Machine-learning estimates, not calculations

With estimated HSE06, we obtain for one H atom in an interstitial position and the Co-on-Si substitution on neighbouring sites in SiGe, ordered as zinc blende (the real alloy is random) a fixed-charge binding energy for Co_Si(-1) + H_i(-1) → Co_Si–H_i(-2) of -0.03 eV. With ML-predicted HSE06, we obtain for Ni on Hf's site next to a vacancy of Hf in monoclinic HfO2 a binding energy (positive if they attract) (Ni_Hf(-1) + v_Hf(0) → Ni_Hf–v_Hf(-1)) of 0.96 eV. With ML-HSE06, we obtain for Te occupying one O site and Na substituting for Al on neighbouring sites in alpha-Al2O3 (R-3c) a complex binding energy with E_F at the conduction band's bottom of 0.61 eV. Calculations on the Sr-on-Zr substitution as a nearest neighbour of the Fe-on-Zr substitution in monoclinic ZrO2 with estimated HSE06 yield a neutral binding energy of 0.94 eV. Calculations on a complex of Ag at a site normally held by Ga and the H_i defect at nearest-neighbour separation in monoclinic Ga2O3 with surrogate HSE06 yield a binding energy (positive if they attract) (Fermi level at the host's own trapped hole's level) of 0.13 eV. Calculations on a complex of Al in place of one Cu atom and substitutional Na on the Cu sublattice in Cu2O (Pn-3m) with ML-estimated HSE06 yield an energy released by the reaction Al_Cu(0) + Na_Cu(0) → Al_Cu–Na_Cu(0) of 0.09 eV. With ML-estimated HSE06, we obtain for the Hf_In-P_In complex in zinc-blende InP a binding energy (Fermi level at the conduction band's bottom) of 0.27 eV. With ML-estimated HSE06, we obtain for the Na_Zn-Ti_Zn complex in wurtzite ZnO a fixed-charge binding energy (q = +1) of 1.13 eV.